yttrium(III) nitride (YN) (Fm-3m, #225), O on the N site by ML-HSE06 (remark: further charges may be stable) -> transition level above valence band (+1/0) 1.1 eV
platinum (Pt) (Pm-3n, #223), Al as a dilute alloying solute by ML-r2SCAN -> heat of solution from its element -3.0 eV
AlP(110)/MgB2 interface by ML-r2SCAN with HSE06 band edges (remark: this method failed a lab check) -> electron barrier 0.7 eV
C4H8Br2CdN8 (P21/c, #14) by ML-r2SCAN+rVV10 -> shear modulus 8 GPa
Bi2O2Se(112) grown on trigonal SiO2(10-10) by ML-r2SCAN+rVV10 (remark: this method failed a lab check) -> work of separation 1.9 J/m²
amorphous Si0.71B0.25Ba0.04O1.29N0.36 by ML-r2SCAN+rVV10 (remark: a learned potential made the glass) -> Young's modulus 74 GPa
Ra4V5SbO18(10-10) (P-3c1, #165), from the bulk band edges by ML-r2SCAN -> ionization potential 5.8 eV
Pt(111) on CrB-type TaB(101) by ML-r2SCAN+rVV10 (remark: this method failed a lab check) -> work of separation 4.8 J/m²
La3SnO (I4/mmm), (110) surface by ML-r2SCAN -> surface energy 0.8 J/m²
Ni5PdGa2 (Pbam, #55) by ML-r2SCAN -> plasma frequency 3.7 eV
CaSnO3/LaGaO3 heterostructure, (001) orientation, at the in-plane lattice constant of SrZrO3 by an ML model of a dielectric-dependent hybrid with spin–orbit coupling (remark: this method failed a lab check) -> electron barrier from the first layer into the second 1.5 eV
Sb2OS2 (C2/m), (100) surface by ML-r2SCAN+rVV10 -> ionization potential 5.5 eV
amorphous As37W21Ga10Se32 by ML-r2SCAN with HSE06's shift (remark: a learned potential made the glass; this method failed a lab check) -> estimated Tauc gap 1.5 eV
RbZn3CdSi3PO13 (P21/m, #11), Cr on the Cd site by ML-HSE06 (remark: further charges may be stable) -> transition level above valence band (+1/0) 2.7 eV
amorphous Ge38As14Sb16Se32 (at.%) by ML-r2SCAN with HSE06's shift (remark: a learned potential made the glass; this method failed a lab check) -> estimated Tauc gap 0.6 eV
bilayer Hf2PTe2 by ML-r2SCAN+rVV10 (remark: this method failed a lab check) -> work of separation 0.36 J/m²
Eu2CoSnCl6 (P4/mmm, #123) by ML-r2SCAN+U -> shear modulus 17 GPa
C14H21NO4 (P-1) by ML-r2SCAN+rVV10 -> hole mass 12 m_e
amorphous Ga82Hf5Te13 (at.%) by ML-r2SCAN (remark: a learned potential made the glass) -> static dielectric constant 20
Ti16Cu7NiAu8 (Immm, #71) by ML-r2SCAN -> bulk modulus 146 GPa
amorphous Al31Sr24Ta23Si22 oxide by an ML model of a learned potential -> density 4.5 g/cm³
ordered CdBr0.5Cl1.5 (Pm, #6) by ML-HSE06 -> electronic permittivity 3.4
Zr3Sn2Se8 (C2/m), Nb on Zr's site by ML-HSE06 (remark: further charges may be stable) -> transition level above valence band (+1/0) 0.5 eV
P63/mmc Hf(0001) on I4/mmm CsAuCl3(001) by ML-r2SCAN+rVV10 with HSE06 band edges (remark: this method failed a lab check) -> electron barrier 0.1 eV
amorphous Si41H24C21N14 (2.798 g/cm3) by ML-r2SCAN (remark: a learned potential made the glass) -> static dielectric constant 10
C6H2Cl3NO2 (P-1) by ML-r2SCAN+rVV10 -> hole mass 5 m_e
Ni(001) on pseudobrookite-type Ta3N5(011) by ML-r2SCAN+rVV10 with HSE06 band edges -> electron barrier 0.3 eV
α-elemental tantalum, Zn as a dilute alloying solute by ML-r2SCAN -> heat of solution from its element 0.3 eV
Rb2ZnF4 (Pnma), (001) surface, from the bulk band edges by ML-r2SCAN -> ionization potential 6.6 eV
ThPtO4(010) (Cmc21, #36) by ML-r2SCAN -> ionization potential 5.9 eV
amorphous Co71Zr8B21 (at.%) by ML-r2SCAN (remark: a learned potential made the glass) -> density 8.1 g/cm³
Li3BeZnIn3S8 (Cm, #8) by ML-HSE06 -> estimated band gap 3.1 eV